Rough figures, taken from calculations and perturbed at random

| Compound | Space group | System | Theory | Remark | Result |
|---|---|---|---|---|---|
| wurtzite GaN | P63mc | C on N's site next to Zn on Ga's site | approximate HSE06 hybrid DFT | - | Eb for (C(N)–Zn(Ga))′′ from C(N)′ + Zn(Ga)′ (positive = bound) -1.06 eV |
| corundum (aluminum oxide) | - | carbon atom occupying an oxygen lattice site paired with an yttrium atom occupying an aluminum lattice site | approximate HSE06 hybrid DFT | - | Eb for (C(O)–Y(Al))• from C(O)• + Y(Al)× (positive = bound) 0.6 eV |
| ferroelectric orthorhombic hafnia | - | oxygen divacancy | approximate HSE06 hybrid DFT | - | Eb for (V(O)–V(O))• from V(O)× + V(O)• (positive = bound) 0.35 eV |
| 4H-silicon carbide | - | fluorine atom occupying a carbon lattice site paired with a phosphorus atom occupying a carbon lattice site | approximate HSE06 hybrid DFT | - | Eb for (F(C)–P(C))• from F(C)× + P(C)• (positive = bound) 1.04 eV |
| aluminum nitride | - | nitrogen interstitial paired with a nitrogen interstitial | approximate HSE06 hybrid DFT | - | Eb for (Nᵢ–Nᵢ)× from Nᵢ× + Nᵢ× (positive = bound) 1.66 eV |
| HZO | #7 | tantalum atom occupying a hafnium lattice site paired with the hafnium vacancy, ordered alloy phase | approximate HSE06 hybrid DFT | Ta_Hf–v_Hf(-4) may not be converged; v_Hf can rearrange into a lower defect | Eb for (Ta(Hf)–V(Hf))′′′′ from Ta(Hf)× + V(Hf)′′′′ (positive = bound) 0.4 eV |
| silicon | - | platinum at a substitutional site paired with tellurium at a substitutional site | approximate HSE06 hybrid DFT | - | Eb for (Pt(Si)–Te(Si))• from Pt(Si)× + Te(Si)• (positive = bound) 0.73 eV |
| β-gallium(III) oxide | #12 | nitrogen atom occupying an oxygen lattice site paired with a tin atom occupying a gallium lattice site | approximate HSE06 hybrid DFT | - | Eb for (N(O)–Sn(Ga))• from N(O)× + Sn(Ga)• (positive = bound) 0.05 eV |
| diamond (carbon) | - | germanium at a substitutional site paired with magnesium at a substitutional site | approximate HSE06 hybrid DFT | - | Eb for (Ge(C)–Mg(C))× from Ge(C)× + Mg(C)× (positive = bound) 3.17 eV |
| quartz (silicon dioxide) | #154 | carbon atom occupying an oxygen lattice site paired with the oxygen vacancy | approximate HSE06 hybrid DFT | C_O–v_O(0) has rearranged away from the named sites | Eb for (C(O)–V(O))× from C(O)× + V(O)× (positive = bound) 1.46 eV |
| monoclinic zirconium dioxide | #14 | carbon atom occupying an oxygen lattice site paired with a carbon atom occupying an oxygen lattice site | approximate HSE06 hybrid DFT | a level of C_O–C_O may be missing | Eb for (C(O)–C(O))•••• from C(O)• + C(O)••• (positive = bound) 5.04 eV |
| hexagonal boron nitride | - | carbon atom occupying a boron lattice site paired with nitrogen on the boron site | approximate HSE06 hybrid DFT | - | Eb for neutral pair from neutral constituents (positive = bound) 0.29 eV |
| β-silicon nitride | #176 | germanium atom occupying a silicon lattice site paired with a germanium atom occupying a silicon lattice site | approximate HSE06 hybrid DFT | - | Eb for EF at midgap (positive = bound) -0.08 eV |
| zircon-type ZrSiO₄ | - | phosphorus atom occupying a silicon lattice site paired with a phosphorus atom occupying a silicon lattice site | approximate HSE06 hybrid DFT | some electrons of P_Si–P_Si(-4) may be the host's own; P_Si–P_Si(-4) may not be converged; some electrons of P_Si(-3) may be the host's own | Eb for (P(Si)–P(Si))′′′′ from P(Si)′′′ + P(Si)′ (positive = bound) 0.04 eV |